Surrogate-model predictions

With ML-predicted r²SCAN+rVV10, we obtain for Pm-3m ScAl3(100) on P-3m1 Mg3Sb2(10-11) (remark: this method failed a lab check: work of separation) a work of separation of 0.91 J/m2. Calculations on a CsCl-type SmRh (111)/rhombohedral PdCoO2 (01-12) junction with ML-predicted r²SCAN+rVV10 yield a work of separation of 3.12 J/m2. With ML-predicted r²SCAN+rVV10, we obtain for Im-3m Nb(110) on Fd-3m Ti2C(100) a work of separation of 3.6 J/m2. With ML-predicted r²SCAN+rVV10, we obtain for a cubic Co2MnSi (111)/orthorhombic SnS (100) junction (remark: this method failed a lab check: work of separation) a work of separation of 2.02 J/m2. With ML-predicted r²SCAN+rVV10, we obtain for a CsCl-type NdCd (110)/rhombohedral Bi2GeTe4 (0001) junction (remark: this method failed a lab check: work of separation) a work of separation of 1.29 J/m2. Calculations on a tetragonal Cu2ZnGeSe4 (001)/orthorhombic Sr2Sn (001) junction with ML-predicted r²SCAN+rVV10 yield a work of separation of 1.22 J/m2. With ML-predicted r²SCAN+rVV10, we obtain for a cubic GaAs (110)/orthorhombic Ba3P4 (010) junction a work of separation of 0.84 J/m2. Calculations on a rhombohedral KErS2 (10-14)/monoclinic SrBi2O4 (100) junction with ML-predicted r²SCAN+rVV10 yield a work of separation of 0.36 J/m2. Calculations on a CsCl-type TbZn (110)/hexagonal LaZn5 (11-21) junction with ML-predicted r²SCAN+rVV10 yield a work of separation of 2.17 J/m2. Calculations on a B27-TiB (001)/cubic Sc3InN (110) junction with ML-predicted r²SCAN+rVV10 yield a work of separation of 3.32 J/m2. With ML-predicted r²SCAN+rVV10, we obtain for a cementite-type Cr3C (010)/monoclinic NbAs2 (20-1) junction a work of separation of 4.32 J/m2. Calculations on P4/mmm FePt(001) on Fm-3m LiBr(100) with ML-predicted r²SCAN+rVV10 (remark: this method failed a lab check: work of separation) yield a work of separation of 0.77 J/m2. With ML-predicted r²SCAN+rVV10, we obtain for an orthorhombic MoP2 (010)/hcp Tl (10-10) junction a work of separation of 1.09 J/m2. Calculations on Pm-3m RuAl(100) on Fd-3m ZnRh2O4(100) with ML-predicted r²SCAN+rVV10 (remark: this method failed a lab check: work of separation) yield a work of separation of 3.57 J/m2. With ML-predicted r²SCAN+rVV10, we obtain for P6/mmm LaGa2(0001) on I-42d SiO2(101) (remark: this method failed a lab check: work of separation) a work of separation of 2.88 J/m2. Calculations on P63/mmc Nb2GaC(0001) on P-3m1 Nd2O3(0001) with ML-predicted r²SCAN+rVV10 (remark: this method failed a lab check: work of separation) yield a work of separation of 1.81 J/m2. With ML-predicted r²SCAN+rVV10, we obtain for R-3m PtCoO2(0001) on I4/mmm Bi2O2Se(101) (remark: this method failed a lab check: work of separation) a work of separation of 2.8 J/m2. Calculations on RuAl (110) deposited on TaN-terminated Ta2N (10−11) (ε-Fe2N type) with ML-predicted r²SCAN+rVV10 (remark: this method has passed no lab check, and failed one on pairs that react) yield a work of separation of 3.35 J/m2. Calculations on a fcc Al (100)/cubic TiIr3 (111) junction with ML-predicted r²SCAN+rVV10 yield a work of separation of 4.63 J/m2. Calculations on a cubic SrS (100)/cubic GeTe (110) junction with ML-predicted r²SCAN+rVV10 yield a work of separation of 0.39 J/m2. With ML-predicted r²SCAN+rVV10, we obtain for Pbam Ca2SnO4(101) on Pnma Ca3AsN(100) a work of separation of 1.47 J/m2. With ML-predicted r²SCAN+rVV10, we obtain for P6222 NbSi2(10-10) on Im-3m Mo(110) a work of separation of 4.23 J/m2. With ML-predicted r²SCAN+rVV10, we obtain for Fe (110) deposited on RhSi (001) (FeSi type) (remark: this method has passed no lab check, and failed one on pairs that react) a work of separation of 3.73 J/m2. Calculations on a cubic NiAl (110)/cubic Tm2O3 (110) junction with ML-predicted r²SCAN+rVV10 (remark: this method failed a lab check: work of separation) yield a work of separation of 1.73 J/m2. With ML-predicted r²SCAN+rVV10, we obtain for a cubic VN (100)/tetragonal AuI (001) junction (remark: this method failed a lab check: work of separation) a work of separation of 0.46 J/m2. Calculations on a hexagonal NbSe2 (0001)/tetragonal CuAu (110) junction with ML-predicted r²SCAN+rVV10 yield a work of separation of 1.2 J/m2. Calculations on Be(0001) on B-ended Mo2B(001) (CuAl2 structure) with ML-predicted r²SCAN+rVV10 (remark: this method has passed no lab check, and failed one on pairs that react) yield a work of separation of 3.74 J/m2. Calculations on a bcc Li (110)/tetragonal TmOI (001) junction with ML-predicted r²SCAN+rVV10 (remark: this method failed a lab check: work of separation) yield a work of separation of 0.72 J/m2. Calculations on P63/mmc Ru(10-11) on Pmmn CrSBr(001) with ML-predicted r²SCAN+rVV10 (remark: this method failed a lab check: work of separation) yield a work of separation of 0.62 J/m2. Calculations on an α-Pt2Si (112)/CaCu5-type ThIr5 (10-10) junction with ML-predicted r²SCAN+rVV10 yield a work of separation of 3.54 J/m2. With ML-predicted r²SCAN+rVV10, we obtain for a cubic SnF3 (110)/cubic CoO (100) junction a work of separation of 1.05 J/m2. With ML-predicted r²SCAN+rVV10, we obtain for CuZn (110) deposited on BeAl2O4 (101) (olivine type) (remark: this method failed a lab check: a work of adhesion's change between two substrates) a work of separation of 0.88 J/m2.